These calculated values have been blurred a little, so none is exact

- polar orthorhombic HfO2, Al_i with charge +1: approximate r2SCAN migration barrier (along [0 0 1]) 2.08 eV